However they are worded, all statements below give machine-learned estimates of the named method's results, not calculations or measurements. Some random noise has been added.

Question: For a single Au interstitial where Nb3Ge meets SiGe(110) (remark: an idealized interface), what is the dopant segregation energy in ML-estimated r2SCAN? Answer: about -2.6 eV.
The segregation energy (minimum dopant energy over interface sites minus its energy within the semiconductor) that ML-estimated r2SCAN assigns to an interstitial S atom at the W (bcc)/Ge(110) interface (remark: an idealized interface) is about -4.3 eV.
When a single Mg atom replacing Si where BaGe6 meets Si(001) (remark: an idealized interface) is treated with ML-estimated r2SCAN, the segregation energy per dopant atom is -3.02 eV.
According to ML-estimated r2SCAN, the segregation energy (negative when the best interface site is more stable than a site inside the semiconductor) for interstitial Na at the plane of contact between V and Si(110) (remark: an idealized interface) equals about -2.5 eV.
The predicted interface segregation energy (lowest-energy interface site minus semiconductor bulk site) for C at an interstitial site at the interface of Ta on Ge(001) (remark: an idealized interface), using ML-estimated r2SCAN, is -5.31 eV.
Density functional theory with ML-estimated r2SCAN puts the energy of segregation (dopant at the optimal interface site minus dopant in the semiconductor) for an extra H atom between lattice sites at the interface of amorphous Ta0.9Nb0.1O2.5 on Si(001) (remark: an idealized interface; a learned potential made the glass) at -0.4 eV.
Property: interfacial segregation energy; system: one Mg atom in place of a host Si atom at the interface between Er (hcp) and SiGe(001) (remark: an idealized interface); ML-estimated r2SCAN value: -1.81 eV.
For a system consisting of an interface between V and SiGe(110) containing P substituting for Si (remark: an idealized interface), the ML-estimated r2SCAN interfacial segregation energy (energy at the preferred interface site, taking the semiconductor interior as zero) is -1.6 eV.
Question: For a single vanadium interstitial at the junction of AuAl2 (fluorite type) and Si(001) (remark: an idealized interface), what is the solute segregation energy (energy with the dopant at its preferred interface site less that with it in the semiconductor) in ML-estimated r2SCAN? Answer: -2.3 eV.
For a single Cl interstitial at the boundary between Si(110) and a film of TaGe2 (remark: an idealized interface), the interface segregation energy expected from ML-estimated r2SCAN is -4.2 eV.
The entry for one P atom in place of a host Si atom at the Si(001) face beneath a layer of ZrNi2Si2 (remark: an idealized interface) records the ML-estimated r2SCAN segregation energy (negative when the best interface site is more stable than a site inside the semiconductor) as -1.2 eV.
